Estimates, from a fitted model

# ML-estimated room-temperature thermal conductivity [W/(m K)]; ML-estimated Young modulus [gigapascals]; ML-estimated highest zone-center phonon frequency [cm⁻¹]; ML-estimated volume modulus [GPa]
Au0.41S0.59 is 2.88 37.1 414 28.9
OsLu6P2 is 3.43 124 294 93
SiSnO4 is 19.6 195 1037 133
orthorhombic CuLiP3S9 [#19] is 1.85 28.9 644 20.3
Mg2Ge0.74Si0.26 is 3.90 106 276 54
S2Cl3F5 is 1.30 9.9 771 6.7
ZrAg2TeO6 is 2.17 168 767 149
Fe2TeO3 is 3.84 123 619 100
cubic Mg0.91Zn0.09O [#225] is 11.1 286 576 162
Ca2.85Ti1.15Bi3 is 1.22 57 276 40.8
LiY0.67Lu0.33F4 is 4.31 93 487 84
NiEuAs is 8.6 99 220 70
NiFeErBaH5 is 2.28 93 1206 62
RbNa2I3 [Pnma] is 0.78 16.9 144 13.5
ReC4O4 is 6.5 24.3 2079 17.8
MgAs is 2.34 76 302 54
H2Si6O13 is 4.19 102 2145 52
BaGdSi2Al2O2N5 is 2.96 197 1054 137
Pb0.96Ag0.04Se is 1.40 64 44.9 51
SnCoAgSe4 is 0.81 50 247 48.3
Pr0.15Ho4.85Pd2In4 is 10.8 97 191 75
YYbLi2F8 is 2.94 102 550 79
Sn0.99In0.01S2 is 4.23 51 342 29.4
In3Sc9Mg2Te2S18 is 2.17 74 381 72